Neural-network predictions for real and hypothetical materials:

Np$_{2}$CaIn$_{3}$O$_{9}$ in No. 164 by ML-r2SCAN meta-GGA => estimated band-gap energy 0.00 eV